# Estimates from a network trained on simulations for known or invented materials

With ML-r2SCAN, we obtain for amorphous Si57Ti43 oxynitride with 27% N (remark: a learned potential made the glass) an energy of formation per atom of -2.37 eV/atom.
Calculations on a-GeSbTeSe (atomic ratio Ge:Sb:Te:Se = 12:10:53:25) with ML-r2SCAN+D3 (remark: a learned potential made the glass) yield an energy of formation per atom of 0.00 eV/atom.
With ML-r2SCAN, we obtain for a-Y₂₃.₄Ge₁₁La₃.₄O₆₂.₂ (remark: a learned potential made the glass) an energy of formation per atom of -3.22 eV/atom.
With ML-r2SCAN, we obtain for a-Ta₂₀.₅Si₁₁.₅O₅₅.₈N₁₂.₂ (remark: a learned potential made the glass) an energy of formation per atom of -2.53 eV/atom.
With ML-r2SCAN, we obtain for a-La₁₂.₃Al₁₁.₁Si₈.₁Sc₆.₉O₆₁.₆ (remark: a learned potential made the glass) an energy of formation per atom of -3.41 eV/atom.
With ML-r2SCAN+D3, we obtain for a-AsTeSe (atomic ratio As:Te:Se = 23:66:11) (remark: a learned potential made the glass) an energy of formation per atom of 0.11 eV/atom.
Calculations on amorphous Si49Sr33Ti18 oxynitride with 6% N with ML-r2SCAN (remark: a learned potential made the glass) yield an energy of formation per atom of -3.01 eV/atom.
Calculations on amorphous Se59Zr36Ti5 oxynitride with 28% N with ML-r2SCAN (remark: a learned potential made the glass) yield an energy of formation per atom of -1.85 eV/atom.
Calculations on a-Al₁₂.₆Ta₉.₉Si₉.₆Y₂O₆₅.₉ with ML-r2SCAN (remark: a learned potential made the glass) yield an energy of formation per atom of -3.04 eV/atom.
Calculations on a-GeSeS (atomic ratio Ge:Se:S = 19:65:16) with ML-r2SCAN+D3 (remark: a learned potential made the glass) yield an energy of formation per atom of -0.08 eV/atom.
With ML-r2SCAN+D3, we obtain for a-GaAsSbSe (atomic ratio Ga:As:Sb:Se = 9:29:21:41) (remark: a learned potential made the glass) an energy of formation per atom of -0.14 eV/atom.
With ML-r2SCAN, we obtain for amorphous Sb91Ti9 oxide (remark: a learned potential made the glass) an energy of formation per atom of -1.85 eV/atom.